Machine-learning estimates, not calculations

At the ML-r²SCAN+rVV10 level, aluminum (100) on top of titanium nickel tin (110) (remark: this method failed a lab check: work of separation) shows an ideal work of separation of 2.8 J/m^2.

According to ML-r²SCAN+rVV10, sodium sulfide (111) on top of calcium fluoride (111) has an ideal work of separation of 0.3 J/m^2.